Output of a DFT surrogate for real and hypothetical materials (not calculations).

ML-r2SCAN meta-GGA run on N5Ni2Ge (space group I4/mcm) finished: enthalpy of formation = 0.23 eV per atom
ML-r2SCAN+rVV10 run on amorphous Si86Ti14 oxide (remark: a learned potential made the glass) finished: tensile modulus = 63 GPa